Estimates for ideal, clean interfaces

| compound | functional | remark | W_sep [J/m²] |
|---|---|---|---|
| Pm-3m LaCd(110) on Fm-3m K2Se(111) | surrogate r2SCAN+rVV10 | this method failed a lab check: work of separation | 0.41 |
| Zn(0001)–C-terminated W2C(110) interface | surrogate r2SCAN+rVV10 | this method has passed no lab check, and failed one on pairs that react | 1.96 |
| P6_3/mmc MoTe2(0001) with a Pm-3m LaB6(111) overlayer | surrogate r2SCAN+rVV10 | this method failed a lab check: work of separation | 0.46 |
| P6_3mc MgTe(10-10) with a Pnma IrGe(001) overlayer | surrogate r2SCAN+rVV10 | this method failed a lab check: work of separation | 0.94 |